Approximate values from a learned model (not simulated directly):

Within ML-r²SCAN, Cr2PdSrO8 in P-3 is found to have a predicted E_gap of 1.24 eV. amorphous Nb23.3B7.4O69.3 was studied in ML-r2SCAN+rVV10 (remark: a learned potential made the glass), where its formation energy per atom (E_form) equals -2.76 eV per atom. Substitutional N on the C site in C6H12O in Pc was studied in an ML model of the study of a defect (r2SCAN+rVV10, against HSE06's band edges) (remark: further charges may be stable), where its E_form (mid-gap Fermi level, growth conditions favoring the defect) equals 2.16 eV. Mn2InSbO6 in P-1 was studied in ML-r2SCAN+U and HSE06, where its static dielectric constant ε0 equals 13.4. Within ML-r²SCAN, a neutral O vacancy in InNdO3 in R3c (O-rich chemical potentials) is found to have a formation enthalpy of 4.79 eV. Within ML-r²SCAN, Cu8O11 in P3m1 is found to have a predicted E_gap of 0.00 eV. Within ML-HSE, amorphous Si23.6Al7.6Mg5.1O63.7 (remark: a learned potential made the glass) is found to have a predicted energy gap including band tails of 5.70 eV. Ir9Ga16Zn3Nb2Y6Li2 in I-4m2 was studied in ML-r²SCAN, where its bulk modulus K equals 130 GPa. Within ML-r²SCAN, MgAg2Zn in Pm-3 is found to have a predicted E_gap of 0.00 eV. CrCsP2S7 in C2 was studied in ML-HSE, where its high-frequency dielectric constant equals 4.43. Li2FeF4 in Pbam was studied in ML-r²SCAN, where its hole eff. mass equals 38 mₑ. Within ML-r²SCAN, Rb2Na6TeO10Se in P21/c is found to have an average electron effective mass of 0.54 mₑ. the PdBi2/HfS2 monolayer junction was studied in ML-r2SCAN+rVV10 with HSE06 band edges (remark: this method failed a lab check), where its electron Schottky barrier equals 0.24 eV. Within ML-optB86b-vdW, Ir7FeV2Mn21Se46 in P4/mmm is found to have a formation enthalpy of -0.33 eV per atom. Within ML-HSE, ZnLi6Te4 in Fd-3m is found to have a predicted E_gap of 2.62 eV. Within ML-r2SCAN+U+rVV10, VTl3Cl6 in P21/c is found to have an average electron effective mass of 10.6 mₑ. Within ML-r²SCAN, the (110) surface of Fe2C in Pbcn is found to have a work function Φ of 4.08 eV. Within ML-r2SCAN+rVV10, LaBa5S6 in C2/m is found to have a Drude plasma frequency of 2.40 eV. Within ML-r2SCAN0, Nb15Ba8AsO48 in Cm is found to have a formation enthalpy of -3.03 eV per atom. In0.0625Ga0.9375As/In0.0625Al0.375Ga0.5625As0.1875P0.8125 on GaAs(001) was studied in ML-HSE06+SOC (remark: this method failed a lab check), where its ΔEc (In0.0625Al0.375Ga0.5625As0.1875P0.8125 relative to In0.0625Ga0.9375As) equals 0.15 eV. Within ML-r²SCAN, Mo6LuLa35O72 in P1 is found to have a predicted E_gap of 2.62 eV. Pd7Ni2Ca3 in R-3m was studied in ML-r²SCAN, where its predicted E_gap equals 0.00 eV. TiSr4Si4Ge4 in Cmmm was studied in ML-r²SCAN, where its formation enthalpy equals -0.47 eV per atom. Within ML-r2SCAN+rVV10, Sr6N3I2Cl in P-3m1 is found to have an average electron effective mass of 0.55 mₑ.